Estimates for ideal, clean interfaces

ML-r2SCAN+rVV10 predicts that the Ta₂Se (001) (P4/nmm)/Y₂Si₂O₇ (110) (C2/m) interface (remark: this method failed a lab check: work of separation) has a W_sep of 0.43 J/m².
ML-r2SCAN+rVV10 gives the InSb (110) (F-43m)/MgBr₂ (0001) (P-3m1) interface a W_sep of 0.15 J/m².
ML-r2SCAN+rVV10 gives the TiB₂ (10-11) (P6/mmm)/MgI₂ (0001) (P-3m1) interface (remark: this method failed a lab check: work of separation) a W_sep of 0.33 J/m².
ML-r2SCAN+rVV10 gives the LaLuO₃ (100) (Pnma)/ZnAl₂O₄ (110) (Fd-3m) interface a W_sep of 2.84 J/m².
ML-r2SCAN+rVV10 predicts that the CuAl (10-1) (C2/m)/Ta (100) (Im-3m) interface has a W_sep of 3.9 J/m².
ML-r2SCAN+rVV10 gives the Ta₃B₂ (110) (P4/mbm)/GeS (100) (Pnma) interface (remark: this method failed a lab check: work of separation) a W_sep of 2.95 J/m².
ML-r2SCAN+rVV10 predicts that the BaF₂ (110) (Fm-3m)/ScN (100) (Fm-3m) interface has a W_sep of 0.62 J/m².
ML-r2SCAN+rVV10 gives the Ge (100) (Fd-3m)/Rb₂Se₃ (010) (Cmc2₁) interface a W_sep of 0.75 J/m².